| crystal | theory | remark | W_sep [J m⁻²] |
|---|---|---|---|
| β-gallia-type Al2O3(100)/Pd(111) interface | ML-r2SCAN+rVV10 | this method failed a lab check | 0.78 |
| Pd(111) on TiSi(001) (FeB structure) | ML-r2SCAN+rVV10 | this method failed a lab check | 4.33 |
| CaZrO3(001)/Co(0001) interface | ML-r2SCAN+rVV10 | this method failed a lab check | 1.46 |
| CaTiO3(001)/Cu(001) interface | ML-r2SCAN+rVV10 | this method failed a lab check | 1.05 |
| Pb(001) on YAlO3(001) (orthorhombic perovskite structure) | ML-r2SCAN+rVV10 | this method failed a lab check | 0.53 |
| Ti(0001) on TiO2(110) (brookite structure) | ML-r2SCAN+rVV10 | this method failed a lab check | 3.31 |
| Bi(0001) on Mo-ended Mo3Si(001) (A15 structure) | ML-r2SCAN+rVV10 | this method failed a lab check | 1.71 |
| YB2(10−11)/Ba(110) interface | ML-r2SCAN+rVV10 | this method failed a lab check | 1.40 |
| V-terminated V3Si(111)/Ir(001) interface | ML-r2SCAN+rVV10 | this method failed a lab check | 5.78 |
| Sb(0001) on TiC(001) (rock salt structure) | ML-r2SCAN+rVV10 | this method failed a lab check | 0.61 |
| BeAl2O4(100)/Mo(110) interface | ML-r2SCAN+rVV10 | this method failed a lab check | 1.90 |
| Zn(0001) on CeO2(110) (fluorite structure) | ML-r2SCAN+rVV10 | this method failed a lab check | 1.20 |
| Ga(010) on CaF2(111) (fluorite structure) | ML-r2SCAN+rVV10 | this method failed a lab check | 0.26 |
| Mg2SiO4(100)/CuPd(110) interface | ML-r2SCAN+rVV10 | this method failed a lab check | 1.05 |
| CoAl(110) on HfN(110) (rock salt structure) | ML-r2SCAN+rVV10 | this method failed a lab check | 3.41 |
| NbB(010)/Pt(001) interface | ML-r2SCAN+rVV10 | this method failed a lab check | 5.48 |
| SnO2(100)/Sr(111) interface | ML-r2SCAN+rVV10 | this method failed a lab check | 2.90 |
| Sn(100) on MoB(112) (α-MoB structure) | ML-r2SCAN+rVV10 | this method failed a lab check | 2.02 |
| Co(0001) on OsO2(110) (rutile structure) | ML-r2SCAN+rVV10 | this method failed a lab check | 2.64 |
| NiGe(210)/Mo(110) interface | ML-r2SCAN+rVV10 | this method failed a lab check | 3.52 |
| MgO(001)/Os(0001) interface | ML-r2SCAN+rVV10 | this method failed a lab check | 0.82 |
| La2SiO5(100)/Nb(110) interface | ML-r2SCAN+rVV10 | this method failed a lab check | 1.38 |
| CaF2(110)/Pb(111) interface | ML-r2SCAN+rVV10 | this method failed a lab check | 0.33 |
| Mo(110) on TiSi2(010) (C54 structure) | ML-r2SCAN+rVV10 | this method failed a lab check | 4.31 |